A fitted model's guesses (not simulated directly):

formula, space group, case, functional, remark, result
monoclinic Mg8In7Al8SbO32, C2/m, -, ML-DFT (r2SCAN), -, electronic permittivity by r2SCAN 3.60
La3TeO6Cl3, Pmna, -, ML-DFT (r2SCAN), -, mean linear thermal expansion at 300 K 12.5 ppm/K
Pt3In on top of AlP(001), -, -, ML-r2SCAN with HSE06 band edges, this method failed a lab check, electron barrier 0.84 eV
Ho2O3(100)/monoclinic BiVO4(010) heterojunction, -, -, ML-r2SCAN+rVV10 with HSE06 band edges, 4f levels left out, valence offset (film less substrate) 0.05 eV
glassy B0.94Al0.06O0.863N0.425, -, -, ML-r2SCAN+rVV10, a learned potential made the glass, formation energy -1.97 eV/atom
amorphous Mo38Zr33Fe29, -, -, ML-DFT (r2SCAN), a learned potential made the glass, formation energy 0.18 eV/atom
tetragonal KCa2BC2, I4/mmm, -, ML-DFT (r2SCAN), -, electronic permittivity by r2SCAN 5.51
interface of ZnO with Al0.875In0.125N on ZnO(10−10), -, -, ML-HSE06 + SOC, this method failed a lab check, hole barrier from the first layer into the second 0.41 eV
orthorhombic Li3Hf3Ti10Ge12, Pnma, -, ML-DFT (r2SCAN), -, estimated band gap 0.00 eV
VNi2 on top of InAlP2(001), -, -, ML-DFT (r2SCAN), -, interface energy 0.32 J/m²
PbSe, Cmc21, Ba on Pb's site, ML-r2SCAN+rVV10 with HSE06 band edges, further charges may be stable, transition level above valence band (0/-1) 1.47 eV
Li5Cu3Ti3GeO12, P-1, -, ML-r2SCAN+U, -, electronic permittivity 4.94
orthorhombic YGaS3, Pnma, -, ML-DFT (r2SCAN), -, mean linear thermal expansion at 300 K 10.1 ppm/K
Hf3Sn2S8, C2/m, (100) surface, ML-DFT (r2SCAN), -, surface energy 0.06 J/m²
rhombohedral NaSi2As2, R-3m, -, ML-DFT (LDA), -, shear modulus 23.5 GPa
orthorhombic TaMgSc, Pnma, -, ML-DFT (r2SCAN), -, plasma frequency 2.70 eV
Sb2Te(0001)/SiC2N4(111) contact, -, -, ML-r2SCAN+rVV10 with HSE06 band edges, this method failed a lab check, electron barrier 3.12 eV
orthorhombic NbO(AsO4), Pna21, "neutral vacant Nb site, Nb-rich conditions", ML-DFT (r2SCAN), -, formation energy 15.11 eV
glassy 76.5ZrO2–17.9Al2O3–5.6In2O3 (mol%), -, -, ML-DFT (r2SCAN), a learned potential made the glass, static dielectric constant 18.8
orthorhombic Ca3As8Te3, Pmn21, "neutral vacant Ca site, Ca-rich conditions", ML-r2SCAN+rVV10, -, formation energy 5.17 eV
"Pb gate electrode on a-HfSiO4, with 7 O/nm² at the interface", -, -, ML-DFT (r2SCAN), a learned potential made the glass; this method failed a lab check, effective work function 4.84 eV
amorphous Co46B51Mg3, -, -, ML-DFT (r2SCAN), a learned potential made the glass, density 6.90 g/cm³
cubic FrWO3, Pm-3m, "neutral vacant O site, O-rich conditions", ML-DFT (r2SCAN), -, formation energy 6.10 eV
Nb2Ni3S8, Pbam, -, ML-r2SCAN and r2SCAN+rVV10, -, electronic permittivity 14.1